Rough figures, taken from calculations and perturbed at random.

Entry for diffusion of the Ta_W-V_W complex in bcc W: approximate DFT (r2SCAN) activation energy of diffusion = 6.00 eV.
Applied to diffusion of the Sn_Co-V_Co complex in hcp Co, approximate DFT (r2SCAN) gives the activation energy of diffusion as 2.46 eV.
Evaluating the activation energy of diffusion for Al migration by the vacancy mechanism in Mo (Im-3m, bcc, on Mo's site, paired with a vacancy of Mo) with approximate DFT (r2SCAN) gives about 4.8 eV.
We consider vacancy-mediated vanadium diffusion on the Mo sublattice in bcc Mo, for which the approximate DFT (r2SCAN) activation energy of diffusion is 4.99 eV.
